{"compound": "Cu₆BC₅N₂(112̄1)", "space_group": "P3m1, trigonal", "method": "ML-r2SCAN", "work function [eV]": 4.9}
{"compound": "Pd3As", "space_group": "P4/nmm", "system": "(101) surface", "method": "ML-r2SCAN", "work function [eV]": 4.7}
{"compound": "YSc₃Se₆", "space_group": "P2₁/m, monoclinic", "system": "Br_Se defect", "method": "ML-HSE06", "remark": "further charges may be stable", "transition level above valence band (0/-1) [eV]": 1.6}
{"compound": "ferric sulfide", "space_group": "R3̄c, rhombohedral", "system": "Sᵢ migration, path: the easiest", "method": "ML-HSE06 on a learned potential's paths", "migration barrier [eV]": 0.6}